Estimates, from a fitted model

Worth remembering: Se$_{0.91}$Te$_{0.09}$ has an ML-estimated energy gap of 1.58 eV.